formula; symmetry; theory; remark; result
nickel niobate (NiNb2O6); P42/mnm; ML-r2SCAN+U; -; direction-averaged coefficient of linear thermal expansion (CLTE) at 300 K 7.1 ×10⁻⁶ K⁻¹
Ni2BaAs2; I4/mmm; ML-r²SCAN; -; incompressibility 69 GPa
InIr–a-HfO2 interface, interfacial oxygen 2 nm⁻²; -; ML-r²SCAN; "a learned potential made the glass; this method failed a lab check"; effective workfunction Φ_eff 4.65 eV
Cu2FeAlO4; R-3m; ML-r2SCAN+U; -; ΔEf -1.81 eV per atom